# ML estimates for real and hypothetical materials (not first-principles results)

ML-r2SCAN+rVV10 run on TiO2–Al2O3–HfO2–ZrO2 glass (54.8 mol% TiO2, 19 mol% Al2O3, 16.7 mol% HfO2, 9.5 mol% ZrO2) (remark: a learned potential made the glass) finished: mass density ρ_m = 4.80 g/cm³
ML-r²SCAN run on non-crystalline Co54Mo11Si8P27 (at.%) (remark: a learned potential made the glass) finished: mass density ρ_m = 7.61 g/cm³
ML-r2SCAN+rVV10 run on La2O3–Al2O3–HfO2–Ga2O3 glass (36.4 mol% La2O3, 22.9 mol% Al2O3, 30.5 mol% HfO2, 10.2 mol% Ga2O3) (remark: a learned potential made the glass) finished: mass density ρ_m = 6.04 g/cm³
ML-r2SCAN+rVV10 run on amorphous Zn51Ga22Sn16In11 oxide (remark: a learned potential made the glass) finished: mass density ρ_m = 5.90 g/cm³
ML-r2SCAN+rVV10 run on Si0.85Ca0.12Lu0.03O0.82N0.7 glass (remark: a learned potential made the glass) finished: mass density ρ_m = 2.94 g/cm³
ML-r2SCAN+rVV10 run on amorphous In58Mo42 oxynitride with 22% N (remark: a learned potential made the glass) finished: mass density ρ_m = 6.38 g/cm³
ML-r2SCAN+rVV10 run on SiO2–Al2O3–P2O5 glass (79.5 mol% SiO2, 17.5 mol% Al2O3, 3 mol% P2O5) (remark: a learned potential made the glass) finished: mass density ρ_m = 2.35 g/cm³
ML-r²SCAN run on non-crystalline Fe62Mg9B29 (at.%) (remark: a learned potential made the glass) finished: mass density ρ_m = 6.35 g/cm³
ML-r2SCAN+rVV10 run on In2O3-Ga2O3-Al2O3 glass (molar ratio 70:18:12) (remark: a learned potential made the glass) finished: mass density ρ_m = 6.24 g/cm³
ML-r2SCAN+rVV10 run on Zn24Te11Se65 glass (at.%) (remark: a learned potential made the glass) finished: mass density ρ_m = 4.75 g/cm³
ML-r2SCAN+rVV10 run on amorphous Al24.6La23.6O10.9N40.9 (remark: a learned potential made the glass) finished: mass density ρ_m = 5.10 g/cm³
ML-r2SCAN+rVV10 run on HfO2–SrO glass (66 mol% HfO2, 34 mol% SrO) (remark: a learned potential made the glass) finished: mass density ρ_m = 7.60 g/cm³
ML-r2SCAN+rVV10 run on Ta33Si6S61 glass (at.%) (remark: a learned potential made the glass) finished: mass density ρ_m = 6.80 g/cm³
ML-r2SCAN+rVV10 run on TiO2–Nb2O5 glass (84.4 mol% TiO2, 15.6 mol% Nb2O5) (remark: a learned potential made the glass) finished: mass density ρ_m = 4.15 g/cm³
ML-r2SCAN+rVV10 run on Ta15Ge47Te20S18 glass (at.%) (remark: a learned potential made the glass) finished: mass density ρ_m = 5.99 g/cm³
ML-r²SCAN run on amorphous Hf42Mg38B20 (remark: a learned potential made the glass) finished: mass density ρ_m = 7.82 g/cm³
ML-r2SCAN+rVV10 run on SnO2-In2O3 glass (molar ratio 69.3:30.7) (remark: a learned potential made the glass) finished: mass density ρ_m = 6.73 g/cm³
ML-r²SCAN run on non-crystalline Mn52Hf40P8 (at.%) (remark: a learned potential made the glass) finished: mass density ρ_m = 10.23 g/cm³
ML-r2SCAN+rVV10 run on Si0.62Al0.38O1.06N0.5 glass (remark: a learned potential made the glass) finished: mass density ρ_m = 2.81 g/cm³
ML-r2SCAN+rVV10 run on amorphous Si61Na23Sn16 oxide (remark: a learned potential made the glass) finished: mass density ρ_m = 3.00 g/cm³
ML-r2SCAN+rVV10 run on Al2O3–SiO2–TiO2 glass (39.9 mol% Al2O3, 44.8 mol% SiO2, 15.4 mol% TiO2) (remark: a learned potential made the glass) finished: mass density ρ_m = 2.91 g/cm³
ML-r2SCAN+rVV10 run on Sc2O3–Ta2O5 glass (59 mol% Sc2O3, 41 mol% Ta2O5) (remark: a learned potential made the glass) finished: mass density ρ_m = 6.03 g/cm³
ML-r²SCAN run on Ni78N22 glass (at.%) (remark: a learned potential made the glass) finished: mass density ρ_m = 7.93 g/cm³
ML-r2SCAN+rVV10 run on amorphous Nb65Al18Si10Cu7 oxide (remark: a learned potential made the glass) finished: mass density ρ_m = 4.00 g/cm³
ML-r2SCAN+rVV10 run on ZnO–WO3–Ga2O3 glass (79.8 mol% ZnO, 16.6 mol% WO3, 3.6 mol% Ga2O3) (remark: a learned potential made the glass) finished: mass density ρ_m = 5.96 g/cm³
ML-r²SCAN run on non-crystalline Ti37Fe30Bi4B29 (at.%) (remark: a learned potential made the glass) finished: mass density ρ_m = 6.02 g/cm³
ML-r2SCAN+rVV10 run on Ga26Sb18Se33S23 glass (at.%) (remark: a learned potential made the glass) finished: mass density ρ_m = 4.58 g/cm³
ML-r2SCAN+rVV10 run on amorphous H68Si27Al5 oxide (remark: a learned potential made the glass) finished: mass density ρ_m = 2.57 g/cm³
ML-r2SCAN+rVV10 run on HfO2-SnO2 glass (molar ratio 58:42) (remark: a learned potential made the glass) finished: mass density ρ_m = 8.21 g/cm³
ML-r2SCAN+rVV10 run on amorphous Ti50Ge45Ba5 oxide (remark: a learned potential made the glass) finished: mass density ρ_m = 4.04 g/cm³
ML-r²SCAN run on Al49Si51 glass (at.%) (remark: a learned potential made the glass) finished: mass density ρ_m = 3.61 g/cm³
ML-r2SCAN+rVV10 run on SiO2–Al2O3–ZnO glass (68.7 mol% SiO2, 20.5 mol% Al2O3, 10.8 mol% ZnO) (remark: a learned potential made the glass) finished: mass density ρ_m = 2.64 g/cm³